Estimated by a model fitted to DFT

## CaAg (010)/CaZn₂As₂ (0001)
ML-estimated r2SCAN+rVV10 results
remark: this method failed a lab check: work of separation
work per unit area to separate the interface into two free surfaces: 1.23 J/m²